{"formula": "La2ScZrSb2", "sg": "P-3m1", "xc": "ML-r2SCAN+rVV10", "estimated band gap with spin-orbit coupling [eV]": 0.00}
{"formula": "VRu5Ca24O36", "sg": "P3m1, #156", "xc": "ML-r2SCAN and HSE06", "refractive index": 2.02}
{"formula": "NaBa5GaN3F5", "sg": "Pnma", "xc": "ML-r2SCAN shifted to the HSE06 gap", "efficiency of an ideal solar cell 0.5 μm thick by direct absorption [%]": 9.6}
{"formula": "SnSe", "sg": "Pnma", "case": "(100) surface, from the bulk band edges", "xc": "ML-HSE06", "electron affinity [eV]": 3.64}
{"formula": "MnAgCs2F6", "sg": "P4/mmm, #123", "xc": "ML-r2SCAN", "distance to the next valence band of its spin [eV]": 0.818}
{"formula": "ZrSc2MgO6", "sg": "R3, #146", "xc": "ML-r2SCAN", "estimated band gap with spin-orbit coupling [eV]": 5.01}
{"formula": "Mg2SiMo4S10", "sg": "R3", "xc": "ML-r2SCAN+rVV10", "hole density of states mass [m_e]": 6.8}
{"formula": "Ba2Sr2PRuO9", "sg": "P-1, #2", "xc": "ML-r2SCAN", "distance to the next valence band of its spin [eV]": 0.126}